Machine-learning estimates, not calculations

* Fm-3m VN(100) on I4/mcm TiSb2(110): ML-estimated r2SCAN+rVV10 work of separation 1.1 J/m^2
* P-6m2 ZrTe(10-10) on Cmcm Nb2B3(111): ML-estimated r2SCAN+rVV10 work of separation 1.1 J/m^2
* tetragonal V5Si3 (110) covered by tetragonal Ta2Se (001): ML-estimated r2SCAN+rVV10 work of separation 1.6 J/m^2
* cubic ScAuSn (100) covered by cubic HfC (100): ML-estimated r2SCAN+rVV10 (remark: this method failed a lab check: work of separation) work of separation 1.4 J/m^2
* tetragonal SrS2 (100) covered by cubic V (100): ML-estimated r2SCAN+rVV10 (remark: this method failed a lab check: work of separation) work of separation 3.8 J/m^2
* Fm-3m LiBr(100) on F-43m CdSe(100): ML-estimated r2SCAN+rVV10 work of separation 0.3 J/m^2
* PtSi (111)–Ni (111) interface: ML-estimated r2SCAN+rVV10 (remark: this method has passed no lab check, and failed one on pairs that react) work of separation 3.5 J/m^2
* tetragonal Cu2CdGeSe4 (103) covered by cubic Au (111): ML-estimated r2SCAN+rVV10 (remark: this method failed a lab check: work of separation) work of separation 1 J/m^2
* trigonal MgAl2C2 (0001) covered by hexagonal MoS2 (0001): ML-estimated r2SCAN+rVV10 work of separation 0.5 J/m^2
* rhombohedral Ba2BiSbO6 (11-20) covered by tetragonal AlInAs2 (100) [zincblende (110)]: ML-estimated r2SCAN+rVV10 work of separation 1.6 J/m^2
* I4mm Pb2ZrTiO6(100) [perovskite (110)] on Amm2 BaTiO3(010): ML-estimated r2SCAN+rVV10 work of separation 2.7 J/m^2
* P63/mmc Ti(0001) on F-43m ZnSe(110): ML-estimated r2SCAN+rVV10 (remark: this method failed a lab check: work of separation) work of separation 2.3 J/m^2
* cubic SrPd2 (110) covered by cubic Co2FeAl (110): ML-estimated r2SCAN+rVV10 work of separation 2.9 J/m^2
* tetragonal In2S3 (001) covered by tetragonal Bi2OS2 (001): ML-estimated r2SCAN+rVV10 work of separation 0.6 J/m^2
* Ibam Ti6Ge5(010) on R-3c LaAlO3(11-20): ML-estimated r2SCAN+rVV10 (remark: this method failed a lab check: work of separation) work of separation 2.4 J/m^2
* P213 CoSi(100) on P213 FeSi(100): ML-estimated r2SCAN+rVV10 (remark: this method failed a lab check: work of separation) work of separation 4.1 J/m^2